Formula & Theory & Remark & Electron barrier height [eV] \\
\hline
monolayer SnS2 on Mo(111) & ML-r2SCAN+rVV10 with HSE06 band edges & this method failed a lab check & 0.77 \\
monolayer WSi2N4 on Au(100) & ML-r2SCAN+rVV10 with HSE06 band edges & this method failed a lab check & 1.48 \\
1L-phosphorene on an AuIn$_2$ (111) electrode & ML-r2SCAN+rVV10 with HSE06 band edges & this method failed a lab check & 0.37 \\
1L-GaS on a TiN (110) electrode & ML-r2SCAN+rVV10 with HSE06 band edges & this method failed a lab check & 0.87 \\
1L-α-In$_2$Se$_3$ (tetrahedral In down) on a PdTe$_2$ electrode & ML-r2SCAN+rVV10 with HSE06 band edges & this method failed a lab check & 0.70 \\
1L-SnS on an IrO$_2$ (110) electrode & ML-r2SCAN+rVV10 with HSE06 band edges & this method failed a lab check & 1.14 \\
1L-GaTe on a ZrC (100) electrode & ML-r2SCAN+rVV10 with HSE06 band edges & this method failed a lab check & 0.49 \\
monolayer PtTe2 on Ni(100) & ML-r2SCAN+rVV10 with HSE06 band edges & this method failed a lab check & 0.99 \\
1L-PtS$_2$ on a Mg (0001) electrode & ML-r2SCAN+rVV10 with HSE06 band edges & this method failed a lab check & 1.24 \\
1L-α-In$_2$Se$_3$ (tetrahedral In down) on an As (0001) electrode & ML-r2SCAN+rVV10 with HSE06 band edges & this method failed a lab check & 0.57 \\
1L-MoSSe (S side down) on a CoSi$_2$ (111) electrode & ML-r2SCAN+rVV10 with HSE06 band edges & this method failed a lab check & 0.77 \\
1L-InSe on an AuIn$_2$ (111) electrode & ML-r2SCAN+rVV10 with HSE06 band edges & this method failed a lab check & 0.20 \\
1L-WSi$_2$N$_4$ on a Ti$_3$C$_2$Cl$_2$ electrode & ML-r2SCAN+rVV10 with HSE06 band edges & this method failed a lab check & 1.90 \\
1L-GeSe on a Td-WTe$_2$ electrode & ML-r2SCAN+rVV10 with HSE06 band edges & this method failed a lab check & 1.45 \\
1L-SnO on an Ir (110) electrode & ML-r2SCAN+rVV10 with HSE06 band edges & this method failed a lab check & 2.10 \\
monolayer Bi2Te3 on PtTe & ML-r2SCAN+rVV10 with HSE06 band edges & this method failed a lab check & -0.27 \\
1L-BiOI on a Sb (01$\bar{1}$2) electrode & ML-r2SCAN+rVV10 with HSE06 band edges & this method failed a lab check & -0.31 \\
1L-WSi$_2$N$_4$ on a Sn (101) electrode & ML-r2SCAN+rVV10 with HSE06 band edges & this method failed a lab check & 1.09 \\
1L-MoS$_2$ on a Cu$_3$Au (111) electrode & ML-r2SCAN+rVV10 with HSE06 band edges & this method failed a lab check & 0.50 \\
1L-SnSe on a HfTe$_2$ electrode & ML-r2SCAN+rVV10 with HSE06 band edges & this method failed a lab check & 1.44 \\
1L-α-In$_2$Se$_3$ (octahedral In down) on a Pt$_3$Sn (111) electrode & ML-r2SCAN+rVV10 with HSE06 band edges & this method failed a lab check & -0.31 \\
1L-α-In$_2$Se$_3$ (tetrahedral In down) on a Mo (111) electrode & ML-r2SCAN+rVV10 with HSE06 band edges & this method failed a lab check & 0.39 \\
1L-BiOCl on a Pt$_3$Sn (111) electrode & ML-r2SCAN+rVV10 with HSE06 band edges & this method failed a lab check & 0.28 \\
1L-SnSe$_2$ on a ZrSiS electrode & ML-r2SCAN+rVV10 with HSE06 band edges & this method failed a lab check & 0.21 \\
1L-PdS$_2$ on an Y (0001) electrode & ML-r2SCAN+rVV10 with HSE06 band edges & this method failed a lab check & 1.17 \\
1L-PtS$_2$ on a Cu (111) electrode & ML-r2SCAN+rVV10 with HSE06 band edges & this method failed a lab check & 1.02 \\
1L-GaTe on a TiN (110) electrode & ML-r2SCAN+rVV10 with HSE06 band edges & this method failed a lab check & 0.44 \\
1L-PtS$_2$ on a Sb (01$\bar{1}$2) electrode & ML-r2SCAN+rVV10 with HSE06 band edges & this method failed a lab check & 0.62 \\
1L-ZrS$_3$ on a TaS$_2$ electrode & ML-r2SCAN+rVV10 with HSE06 band edges & this method failed a lab check & 1.38 \\
1L-SnSe on a Ta$_2$Se electrode & ML-r2SCAN+rVV10 with HSE06 band edges & this method failed a lab check & 0.63 \\
1L-MoSSe (Se side down) on a Sc (0001) electrode & ML-r2SCAN+rVV10 with HSE06 band edges & this method failed a lab check & 0.68 \\
1L-PdSe$_2$ on a RuAl (110) electrode & ML-r2SCAN+rVV10 with HSE06 band edges & this method failed a lab check & 1.00 \\